Properties predicted by machine learning for materials that may not exist:

Task: estimate the ML-r²SCAN shifted to the HSE06 gap result for Dy2ZrSe5 in Pnma.
Answer: lowest photon energy with direct absorption coefficient α_dir ≥ 1 μm⁻¹ 1.9 eV

Task: estimate the ML-r²SCAN shifted to the HSE06 gap result for Na2Er2Al2TeO10 in P2_1/c.
Answer: lowest photon energy with direct absorption coefficient α_dir ≥ 1 μm⁻¹ 5.4 eV